NaLiZn3O4 [Cm] by ML-hybrid DFT (HSE06) → ε(0) 9.3